| Crystal | Symmetry | Functional | Formation enthalpy [eV per atom] |
|---|---|---|---|
| Cs2LiAlSb2 | No. 72 | ML-r²SCAN+rVV10 | -0.68 |
| BaSO3 | No. 62 | ML-DFT (r2SCAN) | -2.35 |
| TiVN2 | No. 59 | ML-r²SCAN+D4 | -1.64 |
| PbNCl | No. 29 | ML-optB86b-vdW | -0.47 |
| Ir7Si4 | No. 166 | ML-DFT (r2SCAN) | -0.56 |
| Nd2Ni2O7 | No. 21 | ML-DFT (r2SCAN) | -2.13 |
| La5Mg4In4 | I4/m | ML-DFT (r2SCAN) | -0.45 |
| LiEuCu9AsS11 | No. 139 | ML-DFT (r2SCAN) | -0.51 |
| MoSiP2S | No. 156 | ML-hybrid DFT (HSE06) | -0.54 |
| Na6AgCl8 | No. 225 | ML-DFT (r2SCAN) | -1.78 |
| CuGeAsTe | No. 160 | ML-HSE06+D3 | -0.04 |
| KNa2SnHO4 | P21/c | ML-DFT (r2SCAN) | -1.66 |
| Nb4Zn3Au | P4/mmm | ML-DFT (r2SCAN) | -0.12 |
| Ba2SrIr3O12 | No. 8 | ML-DFT (r2SCAN) | -1.60 |
| ScIn5Al | No. 10 | ML-DFT (r2SCAN) | -0.17 |
| TeP2O7 | No. 4 | ML-r²SCAN+U | -1.98 |